amorphous Fe43Co25Y27Zr5; ML-r2SCAN (remark: a learned potential made the glass); volumetric mass density: 6.4 g/cm3
monoclinic BF5Sr(001) surface (#11); ML-r2SCAN; IP: 9.7 eV
monoclinic O4SnTi (#8), Fe on the Sn site; ML-r2SCAN with HSE06 band edges (remark: further charges may be stable); E(1+/0) - E_VBM: 1.1 eV
cubic Al3O8Pb2Sm (#224); ML-HSE06; clamped-ion dielectric permittivity ε(∞): 3.5